Output of a DFT surrogate for known or invented materials (not simulated directly).

With ML-DFT-r2SCAN, we obtain for Zn2GaFeRu2Rh2 [Cm, #8] a perceptual lightness L* of 80.7.

With ML-DFT-r2SCAN, we obtain for intermetallic Sc4NiAgMg2 [R-3m, #166] a perceptual lightness L* of 74.0.

Calculations on Sr2Au3Al4Sn [P-4m2] with ML-DFT-r2SCAN yield a perceptual lightness L* of 78.8.

Calculations on intermetallic CrMo4Zr [C2/m, #12] with ML-DFT-r2SCAN yield a perceptual lightness L* of 82.1.

With ML-DFT-r2SCAN, we obtain for intermetallic Ho2Mg3Ni2Ag [Cm, #8] a perceptual lightness L* of 82.3.

Calculations on Mg6In2Ga [C2/m] with ML-DFT-r2SCAN yield a perceptual lightness L* of 94.5.

With ML-DFT-r2SCAN, we obtain for intermetallic La6Mg23Bi [Fm-3m, #225] a perceptual lightness L* of 84.7.

Calculations on the yttrium gallium oxide Y2Ga14O9 [P-62c, #190] with ML-DFT-r2SCAN yield a perceptual lightness L* of 74.3.